Estimates from a network trained on simulations (not simulated directly).

ML-r²SCAN with HSE06's shift predicts that amorphous Sn48In32Ge12Al8 oxide (remark: a learned potential made the glass; this method failed a lab check) has a predicted Tauc gap of 2.4 eV.
ML-r²SCAN with HSE06's shift predicts that amorphous AlBSiON (27.3 at.% Al, 13.4 at.% B, 4 at.% Si, 27.6 at.% O and 27.6 at.% N) (remark: a learned potential made the glass; this method failed a lab check) has a predicted Tauc gap of 4.8 eV.
ML-r²SCAN with HSE06's shift predicts that amorphous Hf-Ge-In-Se (29 at.% Ge, 19 at.% In and 5 at.% Se, balance Hf) (remark: a learned potential made the glass; this method failed a lab check) has a predicted Tauc gap of 2.2 eV.
ML-r²SCAN with HSE06's shift predicts that amorphous S-Se-As-Ge (28 at.% Se, 25 at.% As and 18 at.% Ge, balance S) (remark: a learned potential made the glass; this method failed a lab check) has a predicted Tauc gap of 1.8 eV.
ML-r²SCAN with HSE06's shift predicts that amorphous scandium tantalum oxide (Ta/(Sc+Ta) = 0.46) (remark: a learned potential made the glass; this method failed a lab check) has a predicted Tauc gap of 4.9 eV.
ML-r²SCAN with HSE06's shift gives amorphous S70Bi30 oxide (remark: a learned potential made the glass; this method failed a lab check) a predicted Tauc gap of 4.9 eV.
ML-r²SCAN with HSE06's shift predicts that amorphous La88Zr12 oxynitride with 22% N (remark: a learned potential made the glass; this method failed a lab check) has a predicted Tauc gap of 3.1 eV.
ML-r²SCAN with HSE06's shift predicts that amorphous Se-W-P (42 at.% W and 7 at.% P, balance Se) (remark: a learned potential made the glass; this method failed a lab check) has a predicted Tauc gap of 2.0 eV.
ML-r²SCAN with HSE06's shift predicts that amorphous B58Y31Bi11 oxynitride with 55% N (remark: a learned potential made the glass; this method failed a lab check) has a predicted Tauc gap of 3.5 eV.
ML-r²SCAN with HSE06's shift predicts that amorphous Te-Ti (41 at.% Ti, balance Te) (remark: a learned potential made the glass; this method failed a lab check) has a predicted Tauc gap of 1.5 eV.
ML-r²SCAN with HSE06's shift gives amorphous Se-Sb-S-Ge (24 at.% Sb, 19 at.% S and 17 at.% Ge, balance Se) (remark: a learned potential made the glass; this method failed a lab check) a predicted Tauc gap of 1.5 eV.
ML-r²SCAN with HSE06's shift gives amorphous Si64Al36 oxynitride with 26% N (remark: a learned potential made the glass; this method failed a lab check) a predicted Tauc gap of 5.6 eV.
ML-r²SCAN with HSE06's shift predicts that amorphous Se-S (21 at.% S, balance Se) (remark: a learned potential made the glass; this method failed a lab check) has a predicted Tauc gap of 1.6 eV.
ML-r²SCAN with HSE06's shift predicts that amorphous silicon boron sodium oxide (B/(Si+B+Na) = 0.39, Na/(Si+B+Na) = 0.17) (remark: a learned potential made the glass; this method failed a lab check) has a predicted Tauc gap of 7.1 eV.
ML-r²SCAN with HSE06's shift gives amorphous Al48Ti27Si25 oxide (remark: a learned potential made the glass; this method failed a lab check) a predicted Tauc gap of 4.4 eV.
ML-r²SCAN with HSE06's shift gives amorphous indium tin yttrium oxide (Sn/(In+Sn+Y) = 0.28, Y/(In+Sn+Y) = 0.24) (remark: a learned potential made the glass; this method failed a lab check) a predicted Tauc gap of 2.7 eV.
ML-r²SCAN with HSE06's shift gives amorphous silicon calcium gallium oxide (Ca/(Si+Ca+Ga) = 0.15, Ga/(Si+Ca+Ga) = 0.12) (remark: a learned potential made the glass; this method failed a lab check) a predicted Tauc gap of 6.1 eV.
ML-r²SCAN with HSE06's shift gives amorphous PON (29.7 at.% P, 62.6 at.% O and 7.7 at.% N) (remark: a learned potential made the glass; this method failed a lab check) a predicted Tauc gap of 6.6 eV.
ML-r²SCAN with HSE06's shift gives amorphous zirconium titanium oxide (Zr$_{0.68}$Ti$_{0.32}$O$_2$) (remark: a learned potential made the glass; this method failed a lab check) a predicted Tauc gap of 4.3 eV.
ML-r²SCAN with HSE06's shift gives amorphous Hf76W24 oxynitride with 50% N (remark: a learned potential made the glass; this method failed a lab check) a predicted Tauc gap of 3.0 eV.
ML-r²SCAN with HSE06's shift gives amorphous silicon boron gallium oxide (B/(Si+B+Ga) = 0.38, Ga/(Si+B+Ga) = 0.22) (remark: a learned potential made the glass; this method failed a lab check) a predicted Tauc gap of 5.7 eV.
ML-r²SCAN with HSE06's shift predicts that amorphous Si65Ni27B8 oxynitride with 42% N (remark: a learned potential made the glass; this method failed a lab check) has a predicted Tauc gap of 4.1 eV.
ML-r²SCAN with HSE06's shift gives amorphous Te-Ag (37 at.% Ag, balance Te) (remark: a learned potential made the glass; this method failed a lab check) a predicted Tauc gap of 0.5 eV.
ML-r²SCAN with HSE06's shift gives amorphous Te-Se-Sb (41 at.% Se and 6 at.% Sb, balance Te) (remark: a learned potential made the glass; this method failed a lab check) a predicted Tauc gap of 0.6 eV.
ML-r²SCAN with HSE06's shift predicts that amorphous LaHfZrOxNy (La:Hf:Zr = 66:27:7, O:N = 68:32) (remark: a learned potential made the glass; this method failed a lab check) has a predicted Tauc gap of 3.3 eV.
ML-r²SCAN with HSE06's shift gives amorphous Sb83In9W8 oxide (remark: a learned potential made the glass; this method failed a lab check) a predicted Tauc gap of 3.2 eV.
ML-r²SCAN with HSE06's shift gives amorphous Sn47La36Ba17 oxide (remark: a learned potential made the glass; this method failed a lab check) a predicted Tauc gap of 3.7 eV.
ML-r²SCAN with HSE06's shift gives amorphous zirconium yttrium oxide (Zr$_{0.96}$Y$_{0.04}$O$_{1.98}$) (remark: a learned potential made the glass; this method failed a lab check) a predicted Tauc gap of 5.1 eV.
ML-r²SCAN with HSE06's shift predicts that amorphous K45Si30B25 oxide (remark: a learned potential made the glass; this method failed a lab check) has a predicted Tauc gap of 5.9 eV.
ML-r²SCAN with HSE06's shift predicts that amorphous zirconium bismuth titanium oxide (Bi/(Zr+Bi+Ti) = 0.43, Ti/(Zr+Bi+Ti) = 0.13) (remark: a learned potential made the glass; this method failed a lab check) has a predicted Tauc gap of 3.7 eV.
ML-r²SCAN with HSE06's shift predicts that amorphous W-Ge-Se (37 at.% Ge and 19 at.% Se, balance W) (remark: a learned potential made the glass; this method failed a lab check) has a predicted Tauc gap of 2.0 eV.
ML-r²SCAN with HSE06's shift predicts that amorphous tin bismuth gallium oxide (Bi/(Sn+Bi+Ga) = 0.34, Ga/(Sn+Bi+Ga) = 0.09) (remark: a learned potential made the glass; this method failed a lab check) has a predicted Tauc gap of 3.0 eV.